compound, theory, remark, result
Ta0.6P0.4O2.5/4H-SiC stack, ML-r²SCAN with hybrid band edges, a learned potential made the glass; this method failed a lab check, conduction band step from 4H-SiC to Ta0.6P0.4O2.5 1.23 eV
Zr0.9Sn0.1O1.55/GaN stack, ML-r²SCAN with hybrid band edges, a learned potential made the glass; this method failed a lab check, conduction band step from GaN to Zr0.9Sn0.1O1.55 0.93 eV
amorphous Zr0.7P0.3O1.31N0.56 on In2AsP, ML-r²SCAN with hybrid band edges, a learned potential made the glass; this method failed a lab check, conduction band step from In2AsP to Zr0.7P0.3O1.31N0.56 2.41 eV
amorphous NdScO3 on GaN, ML-r²SCAN with hybrid band edges, a learned potential made the glass; this method failed a lab check; 4f levels left out, conduction band step from GaN to NdScO3 1.57 eV
Tb0.9Hf0.1O1.55/4H-SiC stack, ML-r²SCAN with hybrid band edges, a learned potential made the glass; this method failed a lab check; 4f levels left out, conduction band step from 4H-SiC to Tb0.9Hf0.1O1.55 -0.15 eV
Si0.7Ti0.3O2/3C-SiC stack, ML-r²SCAN with hybrid band edges, a learned potential made the glass; this method failed a lab check, conduction band step from 3C-SiC to Si0.7Ti0.3O2 2.10 eV
Hf0.9P0.1O2.05/1L MoS2 stack, ML-r²SCAN with hybrid band edges, a learned potential made the glass; this method failed a lab check, conduction band step from MoS2 to Hf0.9P0.1O2.05 2.37 eV
Ga2Ti2O7/1L MoS2 stack, ML-r²SCAN with hybrid band edges, a learned potential made the glass; this method failed a lab check, conduction band step from MoS2 to Ga2Ti2O7 0.94 eV
Hf2Y2O7/Ge7Sn stack, ML-r²SCAN with hybrid band edges, a learned potential made the glass; this method failed a lab check, conduction band step from Ge7Sn to Hf2Y2O7 3.15 eV
Mg0.9Ta0.1O0.7N0.3/4H-SiC stack, ML-r²SCAN with hybrid band edges, a learned potential made the glass; this method failed a lab check, conduction band step from 4H-SiC to Mg0.9Ta0.1O0.7N0.3 -0.62 eV
amorphous Nb0.8B0.2O2.3 on GaN, ML-r²SCAN with hybrid band edges, a learned potential made the glass; this method failed a lab check, conduction band step from GaN to Nb0.8B0.2O2.3 0.82 eV
Tb2O3/1L MoSe2 stack, ML-r²SCAN with hybrid band edges, a learned potential made the glass; this method failed a lab check; 4f levels left out, conduction band step from MoSe2 to Tb2O3 2.83 eV
Be0.8Al0.2O1.1/GaN stack, ML-r²SCAN with hybrid band edges, a learned potential made the glass; this method failed a lab check, conduction band step from GaN to Be0.8Al0.2O1.1 2.99 eV
amorphous Sm0.8Si0.2O1.37N0.15 on InGaAs2, ML-r²SCAN with hybrid band edges, a learned potential made the glass; this method failed a lab check; 4f levels left out, conduction band step from InGaAs2 to Sm0.8Si0.2O1.37N0.15 2.71 eV
Lu0.6Ti0.4O1.7/Si stack, ML-r²SCAN with hybrid band edges, a learned potential made the glass; this method failed a lab check, conduction band step from Si to Lu0.6Ti0.4O1.7 1.02 eV
Nb0.9Sm0.1O1.75N0.44/4H-SiC stack, ML-r²SCAN with hybrid band edges, a learned potential made the glass; this method failed a lab check; 4f levels left out, conduction band step from 4H-SiC to Nb0.9Sm0.1O1.75N0.44 -0.63 eV
Nb0.9Si0.1O2.45/Ge stack, ML-r²SCAN with hybrid band edges, a learned potential made the glass; this method failed a lab check, conduction band step from Ge to Nb0.9Si0.1O2.45 1.07 eV
La0.6P0.4O1.9/1L WSe2 stack, ML-r²SCAN with hybrid band edges, a learned potential made the glass; this method failed a lab check, conduction band step from WSe2 to La0.6P0.4O1.9 2.98 eV
B0.9Ca0.1O1.45/GaN stack, ML-r²SCAN with hybrid band edges, a learned potential made the glass; this method failed a lab check, conduction band step from GaN to B0.9Ca0.1O1.45 4.29 eV
Zr0.6Be0.4O1.6/InGaSb2 stack, ML-r²SCAN with hybrid band edges, a learned potential made the glass; this method failed a lab check, conduction band step from InGaSb2 to Zr0.6Be0.4O1.6 2.78 eV
B0.8Ba0.2O1.02Dy0.25/4H-SiC stack, ML-r²SCAN with hybrid band edges, a learned potential made the glass; this method failed a lab check; 4f levels left out, conduction band step from 4H-SiC to B0.8Ba0.2O1.02Dy0.25 1.25 eV
Al0.5La0.5O1.29N0.14/1L MoTe2 stack, ML-r²SCAN with hybrid band edges, a learned potential made the glass; this method failed a lab check, conduction band step from MoTe2 to Al0.5La0.5O1.29N0.14 2.56 eV
Hf0.9Mg0.1O1.9/1L WS2 stack, ML-r²SCAN with hybrid band edges, a learned potential made the glass; this method failed a lab check, conduction band step from WS2 to Hf0.9Mg0.1O1.9 2.07 eV
La0.9Y0.1O1.5/1L WS2 stack, ML-r²SCAN with hybrid band edges, a learned potential made the glass; this method failed a lab check, conduction band step from WS2 to La0.9Y0.1O1.5 3.43 eV
Ta0.6Mg0.4O1.9/GaN stack, ML-r²SCAN with hybrid band edges, a learned potential made the glass; this method failed a lab check, conduction band step from GaN to Ta0.6Mg0.4O1.9 1.67 eV
Si0.7Nb0.3Se1.84N0.2/4H-SiC stack, ML-r²SCAN with hybrid band edges, a learned potential made the glass; this method failed a lab check, conduction band step from 4H-SiC to Si0.7Nb0.3Se1.84N0.2 0.70 eV
amorphous Gd0.8Ta0.2O1.7 on Si, ML-r²SCAN with hybrid band edges, a learned potential made the glass; this method failed a lab check, conduction band step from Si to Gd0.8Ta0.2O1.7 1.56 eV
La0.9Al0.1O0.91N0.39/1L WS2 stack, ML-r²SCAN with hybrid band edges, a learned potential made the glass; this method failed a lab check, conduction band step from WS2 to La0.9Al0.1O0.91N0.39 2.26 eV
Hf0.5Sn0.5O1.22N0.52/Si stack, ML-r²SCAN with hybrid band edges, a learned potential made the glass; this method failed a lab check, conduction band step from Si to Hf0.5Sn0.5O1.22N0.52 -0.07 eV
Si0.7Ge0.3O2/1L MoS2 stack, ML-r²SCAN with hybrid band edges, a learned potential made the glass; this method failed a lab check, conduction band step from MoS2 to Si0.7Ge0.3O2 2.32 eV
Y0.8Ta0.2O1.7/Ga2AsP stack, ML-r²SCAN with hybrid band edges, a learned potential made the glass; this method failed a lab check, conduction band step from Ga2AsP to Y0.8Ta0.2O1.7 1.43 eV
P2Ti2O9/Ge stack, ML-r²SCAN with hybrid band edges, a learned potential made the glass; this method failed a lab check, conduction band step from Ge to P2Ti2O9 1.72 eV